Surrogate-model predictions

{"compound": "polar orthorhombic HfO2", "system": "Br on the O sublattice immediately neighbouring a single Lu atom replacing Hf", "method": "ML-estimated HSE06", "binding energy (positive if they attract) (Br_O(-1) + Lu_Hf(-1) → Br_O–Lu_Hf(-2)) [eV]": 0.21}